Calculated results with some random noise added

{"formula": "alpha-Ge", "case": "V_Ge-F_i pair", "xc": "approximate HSE06", "-2/-3 level relative to the VBM [eV]": 0.92}
{"formula": "θ-Al2O3", "case": "complex of an interstitial H atom and H at an interstitial site at nearest-neighbour separation", "xc": "approximate HSE06", "ε(0/-2) referenced to the valence band edge [eV]": 5.32}
{"formula": "α-quartz SiO2", "sg": "P3221", "case": "V_O-H_i complex", "xc": "approximate HSE06", "transition level above valence band (+1/-1) [eV]": 5.36}
{"formula": "wurtzite GaN", "case": "Be substituting for Ga with a vacancy on the Ga sublattice as its nearest neighbour", "xc": "approximate HSE06", "remark": "Be_Ga–v_Ga can rearrange into a lower defect", "thermodynamic charge transition level (-1/-2) from the valence band [eV]": 1.33}